GaAs0.1875Sb0.8125/In0.3125Ga0.6875As0.25Sb0.75 on GaAs0.625P0.375(110) / ML-HSE06 with spin–orbit coupling (remark: this method failed a lab check) / E_v(first layer) - E_v(second layer) -0.1 eV
In0.625Al0.375As0.75Sb0.25/In0.1875Al0.8125As on GaAs(001) / ML-HSE06 with spin–orbit coupling (remark: this method failed a lab check) / E_v(first layer) - E_v(second layer) 0.8 eV
InAs/Al0.375In0.625As heterostructure (substrate: GaAs(001)) / ML-HSE06 with spin–orbit coupling (remark: this method failed a lab check) / E_v(first layer) - E_v(second layer) 0.3 eV
CdTe0.0625S0.9375/GaP0.125As0.875 heterostructure (substrate: GaAs(001)) / ML-HSE06 with spin–orbit coupling (remark: this method failed a lab check) / E_v(first layer) - E_v(second layer) -1.0 eV
Ga0.9375In0.0625As/Ga0.5In0.5As heterostructure (substrate: GaAs(001)) / ML-HSE06 with spin–orbit coupling (remark: this method failed a lab check) / E_v(first layer) - E_v(second layer) -0.2 eV
Cd0.8125Zn0.1875Se/Ga0.125In0.875As heterostructure (substrate: InP(001)) / ML-HSE06 with spin–orbit coupling (remark: this method failed a lab check) / E_v(first layer) - E_v(second layer) -0.8 eV
Ga0.1875In0.8125As/GaSb0.375As0.625 heterostructure (substrate: InP(001)) / ML-HSE06 with spin–orbit coupling (remark: this method failed a lab check) / E_v(first layer) - E_v(second layer) -0.3 eV
Zn0.5625Mg0.4375S0.8125Te0.1875/Ge0.875Sn0.125 on InP(001) / ML-HSE06 with spin–orbit coupling (remark: this method failed a lab check) / E_v(first layer) - E_v(second layer) -1.6 eV